Crystal	Theory	Remark	Density [g/cm³]
glassy (Al₂O₃)₀.₆(Y₂O₃)₀.₂₃(Ta₂O₅)₀.₁₇	ML-r2SCAN+rVV10	a learned potential made the glass	4.86
glassy Ga₂O₃–Bi₂O₃–Y₂O₃ (48 mol% Ga₂O₃, 36 mol% Bi₂O₃, 16 mol% Y₂O₃)	ML-r2SCAN+rVV10	a learned potential made the glass	6.62
glassy Mg₄₂Ti₁₀B₄₈ (at.%)	ML-r2SCAN	a learned potential made the glass	2.61
glassy Ge₁₀Te₅₅S₃₅ (at.%)	ML-r2SCAN+rVV10	a learned potential made the glass	4.59
amorphous Sb61B39 oxynitride with 36% N	ML-r2SCAN+rVV10	a learned potential made the glass	4.85
glassy Sn₁₅Te₁₇Se₆₈ (at.%)	ML-r2SCAN+rVV10	a learned potential made the glass	4.79
melt-quenched amorphous Fe₈₉P₁₁ (at.%)	ML-r2SCAN	a learned potential made the glass	7.35
amorphous Zn63Al23In14 oxide	ML-r2SCAN+rVV10	a learned potential made the glass	5.15
glassy Fe₂₄As₂₉Se₄₇ (at.%)	ML-r2SCAN+rVV10	a learned potential made the glass	4.84
amorphous Zr78La13Y9 oxide	ML-r2SCAN+rVV10	a learned potential made the glass	5.59
glassy Hf₀.₈₉Al₀.₁₁O₀.₈₉N₀.₇	ML-r2SCAN+rVV10	a learned potential made the glass	9.52
melt-quenched amorphous Co₄₈Fe₃₄Mo₉B₉ (at.%)	ML-r2SCAN	a learned potential made the glass	8.41